Estimates for ideal, clean interfaces

Within estimated r²SCAN+rVV10, Sm₂O₂Se(011̄1) (P3̄m1) on a BaSiN₂(010) (Cmce) substrate is found to have an ideal work of separation (W_sep) of 0.42 J m-2.